# Surrogate-model predictions for materials that may not exist (not simulated directly)

[ML-DFT-HSE06] Zn2GaGeAs3Te (P21): estimated band gap = 1.19 eV
[ML-DFT-HSE06] Li4CdPb3F16 (P-1): estimated band gap = 3.15 eV
[ML-DFT-HSE06] Nb2S2Se3Sn12Te11 (Cm): estimated band gap = 0.27 eV
[ML-DFT-HSE06] CrNaO3Rb (C2/c): estimated band gap = 3.15 eV
[ML-DFT-HSE06] Na2TlLaF8 (Pmmm): estimated band gap = 4.90 eV
[ML-DFT-HSE06] C6H8ClNO3 (P21/c): estimated band gap = 4.10 eV
[ML-DFT-HSE06] B2La3S3Te7TiTl (P21): estimated band gap = 1.17 eV
[ML-DFT-HSE06] Cu2S2O7 (C2/c): estimated band gap = 3.90 eV